Predictions of a model fitted to DFT for materials that may not exist

According to ML-r2SCAN, PdRhTa [C2/c, no. 15] has an imaginary part of the interband dielectric function at 1.5 eV of 27.6.

At the ML-r2SCAN level, Nb2WTe [Ama2, no. 40] shows an imaginary part of the interband dielectric function at 1.5 eV of 33.1.